Machine-learning estimates, not calculations

{"formula": "β-Ga2O3", "case": "Br-on-O substitution as a nearest neighbour of the P-on-Ga substitution", "xc": "ML-HSE06", "E_B (neutral) [eV]": 0.44}